| Crystal | Space group | System | Theory | Remark | Ionization energy [eV] |
|---|---|---|---|---|---|
| YSb3S6 | P21/m | (10-3) slab | ML-r2SCAN+rVV10 | - | 5.59 |
| Rb2CdGe | Cmcm | (131) slab | ML-r2SCAN | - | 2.18 |
| VO(PO4) | P21/c | (001) slab | ML-r2SCAN+rVV10 | - | 8.55 |
| SrZrO3 | P4/mbm | (221) surface | ML-r2SCAN | - | 5.46 |
| CuGeO3 | C2/c | (110) slab | ML-r2SCAN | - | 6.97 |
| CuAl2BiTe2 | Imm2 | (010) slab | ML-r2SCAN+rVV10 | - | 4.72 |
| BeSrPb2O6 | Pmc21 | (100) slab | ML-r2SCAN | - | 6.00 |
| AcAlAs2 | P21/c | (010) slab | ML-r2SCAN | - | 4.15 |
| Pr2TeO6 | P212121 | (001) slab | ML-r2SCAN | 4f levels left out | 5.59 |
| SrHgTc2O8 | P-3m1 | (10-10) surface | ML-r2SCAN+U+rVV10 | - | 7.36 |
| RbZnSb | Pnma | (100) surface | ML-r2SCAN | - | 1.78 |
| CdSnO3 | R-3 | (21-31) slab | ML-r2SCAN | - | 6.73 |